# Predictions of a model fitted to DFT for possibly hypothetical materials

At the ML-r2SCAN level, Zn$_{48}$Ga$_{7}$Ag$_{8}$Ge in R3m shows an estimated E$_{gap}$ of 0.00 eV. At the ML-r2SCAN level, zinc cyanamide in P4$_{1}$22 (remark: without LO-TO splitting) shows a highest phonon wavenumber at q = 0 (without LO–TO splitting) of 2190 cm-1. According to ML-r2SCAN, Ho2MgAl3Ni2 in Cmcm has a ρ(300 K) of 27.5 μΩ·cm. At the ML-HSE06 level, a gallium vacancy defect in ScGaS$_{3}$ in Pnma (remark: further charges may be stable) shows a (0/-) defect level above the top of the valence band of 1.18 eV. At the ML-r2SCAN+rVV10 level, BiInSe$_{2}$ in R3m shows an effective mass of electrons of 0.245 mₑ. At the ML-r2SCAN+U level, MnSnF$_{6}$ in Fm-3m (remark: without LO-TO splitting) shows a highest phonon wavenumber at q = 0 (without LO–TO splitting) of 619 cm-1. According to ML-r2SCAN, Ga$_{4}$Fe$_{3}$Ni$_{9}$Pt$_{16}$ in P2$_{1}$/m has a G of 80 GPa. According to ML-r2SCAN+rVV10, ZnSc2Mo3N6 in P3m1 has a Drude plasma energy ħΩ_p of 1.34 eV. At the ML-r2SCAN+rVV10 level, the (0001) face of N$_{3}$Te$_{4}$ in R-3m shows a work function Φ of 4.46 eV. According to ML-r2SCAN, YSc$_{2}$Rh$_{4}$Zn in P-31m has a Drude plasma energy ħΩ_p of 4.25 eV. At the ML-r2SCAN with HSE06 band edges level, antisite vanadium on the yttrium sublattice in YVSe$_{4}$ in I4$_{1}$/amd (growth conditions most conducive to defect formation) (remark: further charges may be stable) shows a formation energy with the Fermi level at midgap of 1.17 eV. According to ML-r2SCAN+rVV10, glassy silver-indium-sulfur (45 at.% Ag, 16 at.% In and 39 at.% S) (remark: a learned potential made the glass) has an elastic modulus of 44.0 GPa.